crystal  symmetry  case  functional  remark  result
KCu(SO4)F  C2/c  (20-1) surface, from the bulk band edges  ML-r2SCAN  -  E_vac − E_VBM 6.40 eV
Sr₂MoO₅  P1  -  ML-HSE06  -  formation energy per atom -2.59 eV/atom
UIrGe  Pnma  -  ML-r2SCAN+rVV10  -  compression modulus 156 GPa
germanium diphosphide (GeP₂)  Pbam  point defect S_P  ML-r2SCAN+rVV10 with HSE06 band edges  further charges may be stable  (0/1-) charge transition level above the VBM 1.47 eV
MgZn2As2  P-3m1  As vacancy  ML-r2SCAN with HSE06 band edges  further charges may be stable  (1+/0) charge transition level above the VBM 0.72 eV
CoAl(110) in contact with diamond-type C(110)  -  -  ML-r2SCAN+rVV10 with HSE06 band edges  -  n-type Schottky barrier 4.13 eV
titanium dioxide (TiO₂)  P2₁/c  point defect v_O  ML-r2SCAN  further charges may be stable  (0/1-) charge transition level above the VBM 3.38 eV
La4YHf3Sb9Rh3  P-6m2  -  ML-r2SCAN  -  estimated E_gap 0.00 eV
Np4PuS10  I4/m  -  ML-r2SCAN+rVV10  -  hole effective mass m_p* 2.43 m₀
VSe₂/ML SnS contact  -  -  ML-r2SCAN+rVV10 with HSE06 band edges  this method failed a lab check  n-type Schottky barrier 1.78 eV
Na₅Pu₂PbF₁₅  P-3m1  -  ML-r2SCAN  -  formation energy per atom -3.40 eV/atom
TlPu₂SbS₈  P-1  -  ML-r2SCAN  -  compression modulus 29.2 GPa
GaPSe₂S₂  P1  neutral point defect v_Ga, Ga-rich limit  ML-r2SCAN+rVV10  -  defect formation enthalpy ΔH_f 3.65 eV
Y₃Mo gate on a-Al₂O₃  -  -  ML-r2SCAN  a learned potential made the glass; this method failed a lab check  effective gate work function φ_m,eff 3.38 eV
Sr12Zn2Ga2Pb  P-3m1  -  ML-r2SCAN  -  estimated E_gap 0.00 eV
ScIn₇  Fm-3m  -  ML-r2SCAN  -  modulus of elasticity in shear 9.8 GPa
Ca₃Ga₂O₆  P2₁/c  -  ML-r2SCAN  -  static relative permittivity 12.4
CdZnTe₂(100) [zincblende (110)]/AlAs(110) heterostructure, coincidence cell 2  -  -  ML-r2SCAN+rVV10 with HSE06 band edges  -  valence band offset ΔE_v (positive if lower in AlAs) 0.21 eV
KAu(NO3)4  P21/c  (100) surface  ML-r2SCAN  -  E_vac − E_VBM 7.85 eV
K2BaUF8  I-4m2  Nb on U's site  ML-r2SCAN with HSE06 band edges  further charges may be stable  (0/1-) charge transition level above the VBM 4.02 eV
a-Mg₀.₆Ti₀.₄O₁.₄/Si interface  -  -  ML-r2SCAN with hybrid band edges  a learned potential made the glass; this method failed a lab check  conduction band offset ΔE_c (positive if lower in Si) 0.92 eV
CuAu(101) on ZrO2(001) (tetragonal zirconia structure)  -  -  ML-r2SCAN+rVV10 with HSE06 band edges  -  n-type Schottky barrier 1.33 eV
TiN(001) in contact with HfSiO₄(100)  -  -  ML-r2SCAN+rVV10  this method failed a lab check  interface separation energy 0.78 J m-2
Ca₅Pt₄Ag  P4/mmm  -  ML-r2SCAN  without LO-TO splitting  ω_max(Γ) 228 1/cm